{"formula": "barium bismuth niobium oxide (Ba2BiNbO6)", "sg": "C2/m, monoclinic", "case": "(111) facet", "xc": "ML-r2SCAN meta-GGA", "VBM depth below vacuum [eV]": 5.48}